| Formula | Symmetry | Functional | Longitudinal sound speed [km/s] |
|---|---|---|---|
| CsRh5Se8 | P2, No. 3 | ML-r2SCAN+rVV10 | 3.69 |
| SrEu2Zn | P4/mmm, No. 123 | ML-r2SCAN+rVV10 | 2.70 |
| Tm2O2(SeO4) | I41/acd, No. 142 | ML-r2SCAN | 5.31 |
| Rb3W(O2)4 | I-42m, No. 121 | ML-r2SCAN | 3.32 |
| Ca3Mg3CuZnAl | P-6 | ML-r2SCAN | 4.96 |
| BaCaLaMgAg4 | Pmmn, No. 59 | ML-r2SCAN | 3.07 |
| Li12MnO7 | C2, No. 5 | ML-r2SCAN+U | 8.27 |
| HfCu7Al5 | Imm2, No. 44 | ML-r2SCAN | 5.93 |
| titanium nitride bromide | R-3m, No. 166 | ML-r2SCAN+rVV10 | 4.36 |
| C14H28N2Pt8 | P-1 | ML-r2SCAN+rVV10 | 2.82 |
| Co3Ca3Mg2 | Immm, No. 71 | ML-r2SCAN | 4.92 |
| SrMg3Fe2Sb2Pd8 | R-3m, No. 166 | ML-r2SCAN | 4.29 |
| Ti4Al4V5Zn2Pd2 | C2/m, No. 12 | ML-r2SCAN | 6.01 |
| Co2PtGaB | P4/mmm, No. 123 | ML-r2SCAN | 5.25 |
| Mg2Ag8Zn | Imm2, No. 44 | ML-r2SCAN | 3.78 |
| C7H5LaO7V | P-1, No. 2 | ML-r2SCAN+rVV10 | 4.66 |
| Nb3V2W3 | Immm | ML-r2SCAN | 5.21 |
| NiMn3F8 | C222, No. 21 | ML-r2SCAN+U | 4.77 |
| K21Cu2AgP6N7 | P-1, No. 2 | ML-r2SCAN+rVV10 | 4.06 |
| LaMgBi2Ga2 | P-3m1, No. 164 | ML-r2SCAN | 3.13 |
| ScAg4Ga6 | P-6m2, No. 187 | ML-r2SCAN | 3.67 |
| Sc4PtGeCo2 | P-6m2 | ML-r2SCAN | 4.93 |
| Zr3Fe2Ru | P4/mmm, No. 123 | ML-r2SCAN | 5.36 |
| AgPt2Te4 | Fd-3m, No. 227 | ML-r2SCAN+rVV10 | 3.29 |
| RhIr2Al4 | R-3m, No. 166 | ML-r2SCAN | 5.75 |
| CaLaCuNiO6 | Pc, No. 7 | ML-r2SCAN+U | 6.40 |
| YNbB3 | P21/m, No. 11 | ML-r2SCAN | 8.08 |
| KAuBr4 | P21/c, No. 14 | ML-r2SCAN+rVV10 | 2.19 |
| YInSe3 | C2/m | ML-r2SCAN+rVV10 | 3.50 |
| MgWN3 | C2/m, No. 12 | ML-r2SCAN | 5.62 |
| Hf2Zr2Al3 | I4/mmm, No. 139 | ML-r2SCAN | 5.02 |
| Cs3Rb2Ba10Br25 | I4/mcm | ML-r2SCAN+rVV10 | 2.92 |